# Machine-learning estimates (not first-principles results)

LaCd(100) (Pm3̄m)/zinc thiogallate (100) (I4̄) was studied in ML-r²SCAN+rVV10 (remark: this method failed a lab check), where its ideal work of separation equals 2.55 J m⁻². Within ML-r²SCAN+rVV10, palladium silicide (0001) (P6̄2m)/Sb₂Te₂Se(0001) (R3̄m) (remark: this method failed a lab check) is found to have an ideal work of separation of 0.97 J m⁻². Within ML-r²SCAN+rVV10, P63/mmc AuSn(0001) on Pm-3m CoGa(110) (remark: this method failed a lab check) is found to have an ideal work of separation of 2.18 J m⁻². Within ML-r²SCAN+rVV10, K₂MgH₄(001) (I4/mmm)/gallium arsenide (110) (F4̄3m) (remark: this method failed a lab check) is found to have an ideal work of separation of 0.25 J m⁻².